Approximate values: calculated results with some random noise added.

When Ga₀.₇In₀.₃O₁.₀₉N₀.₂₇ on GaN (remark: a learned potential made the glass; this method failed a lab check: barrier for electrons) is treated with approximate r2SCAN with hybrid band edges, the conduction band discontinuity (Ga₀.₇In₀.₃O₁.₀₉N₀.₂₇ relative to GaN) is -0.9 eV.
Method: approximate r2SCAN; property: unrelaxed work of adhesion; structure: HfO₂ with a crystalline TaN metal gate (remark: a learned potential made the glass); value: about 1.5 J/m^2.
Result for HfO₂ with a crystalline Ti₃ScC₄ metal gate (remark: a learned potential made the glass; doubtful), approximate r2SCAN with HSE06 band edges level, hole barrier height: 4.5 eV.
In the case of a vacancy–H defect pair (V_Al–Hᵢ) in rhombohedral AlLaO₃ (#167) (remark: at or just beyond a band edge in HSE06), the (-4/-2) thermodynamic transition level above the valence band edge from approximate r2SCAN is 4.90 eV.
System: a 2-fold supercell of the Cu Σ13(320) CSL boundary with two vacancies (one on the spacious site, one on the crowded site); functional: approximate r2SCAN; segregation energy per defect: about -1.0 eV.
Our approximate r2SCAN estimate of the E_mig along [0 0 1] for Sbᵢ diffusion in ordered ferroelectric Hf₀.₅Zr₀.₅O₂ (#7, q = -1) (remark: In r2SCAN a form with the displaced host atom further from the guest, or the host further rearranged, lies up to 0.4 eV below the lowest compact form) is 0.93 eV.
Approximate LDA (VASP, on a learned potential's structure, mesh ang: 32) | the Ru (101̄3) grain boundary with C at interstitial site 1 | segregation energy per defect | -1.51 eV
